Machine-learning estimates, not calculations

compound & space group & case & theory & result \\
\hline
β-carborundum & - & S$_{\mathrm{C}}$–Cr$_{\mathrm{i}}$ pair & ML-predicted HSE06 & binding energy (positive if they attract) (S_C(+2) + Cr_i(0) → S_C–Cr_i(+2)) 0.14 eV \\
θ-aluminium oxide & - & Cl$_{\mathrm{O}}$–Fe$_{\mathrm{i}}$ pair & ML-estimated HSE06 & binding energy (positive if they attract) (Cl_O(+1) + Fe_i(+3) → Cl_O–Fe_i(+4)) -1.38 eV \\
zinc-blende InP & F-43m & S on P's site next to interstitial C & surrogate HSE06 & binding energy (positive if they attract) (Fermi level at mid-gap) 0.27 eV \\
gallium(III) arsenide & - & Ga$_{\mathrm{As}}$–Sc$_{\mathrm{Ga}}$ pair & estimated HSE06 & binding energy (positive if they attract) (Ga_As(0) + Sc_Ga(0) → Ga_As–Sc_Ga(0)) 0.32 eV \\